Surrogate-model predictions

| compound | method | remark | interface separation energy [J/m²] |
|---|---|---|---|
| I4/mmm Sr2TiO4(001) covered by P21/m HfTe3(001) | ML-predicted r²SCAN+rVV10 | this method failed a lab check: work of separation | 0.5 |
| Fddd InOF(100) covered by P63/mmc C(0001) | ML-predicted r²SCAN+rVV10 | this method failed a lab check: work of separation | 0.3 |
| Pnma NaMgF3(010) covered by Pnma BaCO3(101) | ML-predicted r²SCAN+rVV10 | - | 0.7 |
| P42/mnm RuO2(100) on Pm-3n Cr3Si(100) | ML-predicted r²SCAN+rVV10 | - | 4.8 |
| Pmmn Cu3Al(001) covered by Pnnm NiSb2(010) | ML-predicted r²SCAN+rVV10 | - | 1.6 |
| P63/mmc Mg(0001) on F-43m SiC(111)B | ML-predicted r²SCAN+rVV10 | this method failed a lab check: work of separation | 2.9 |
| F-43m ScNiSb(110) covered by Pm-3m RuAl(100) | ML-predicted r²SCAN+rVV10 | this method failed a lab check: work of separation | 3.8 |
| I4/mmm ZrAl3(101) on Cmcm YGe(010) | ML-predicted r²SCAN+rVV10 | - | 2.2 |
| Pm-3m SrTl(110) covered by P63/mcm Hf5Ge3(10-10) | ML-predicted r²SCAN+rVV10 | - | 2.2 |
| R3c BiFeO3(11-20) covered by Fm-3m Co2FeAl(110) | ML-predicted r²SCAN+rVV10 | this method failed a lab check: work of separation | 1.8 |
| P63/mmc Ti2AlC(0001) on P-3m1 La2O3(0001) | ML-predicted r²SCAN+rVV10 | this method failed a lab check: work of separation | 2.2 |
| Pn-3m Ag2O(110) covered by Pm-3m CuAu3(110) | ML-predicted r²SCAN+rVV10 | this method failed a lab check: work of separation | 2.2 |